Approximate values: calculated results with some random noise added.

The approximate HSE06 hybrid DFT prediction for the association energy (energy released on pairing) for neutral pair from neutral constituents of an indium dopant on a hafnium site neighboring a magnesium dopant on a hafnium site in monoclinic hafnium(IV) oxide (remark: the host may rearrange around In_Hf–Mg_Hf(0)) is 0.3 eV.
What does approximate HSE06 hybrid DFT give for the association energy (energy released on pairing) for neutral pair from neutral constituents of a titanium dopant on a gallium site neighboring an interstitial hydrogen atom in β-gallium sesquioxide (C2/m)? about 0.13 eV.
We consider Al on Si's site next to a vacancy of O in HfSiO4 (I41/amd), for which the approximate HSE06 hybrid DFT association energy (energy released on pairing) for neutral pair from neutral constituents is about 3.5 eV.
Applied to a beryllium dopant on a gallium site neighboring a nitrogen dopant on an oxygen site in monoclinic gallium sesquioxide, approximate HSE06 hybrid DFT gives the association energy (energy released on pairing) for neutral pair from neutral constituents as 0.8 eV.
Here the association energy (energy released on pairing) for neutral pair from neutral constituents for an arsenic dopant on a silicon site neighboring a boron dopant on a silicon site in 4H-carborundum (P6$_{3}$mc) is given by approximate HSE06 hybrid DFT as 2.8 eV.
The association energy (energy released on pairing) for neutral pair from neutral constituents that approximate HSE06 hybrid DFT assigns to an aluminum dopant on a silicon site neighboring a titanium dopant on a silicon site in beta-trisilicon tetranitride is 0.12 eV.
For zinc on a lattice site neighboring an interstitial iron atom in diamond cubic elemental silicon, the approximate HSE06 hybrid DFT association energy (energy released on pairing) for neutral pair from neutral constituents is 2.50 eV.
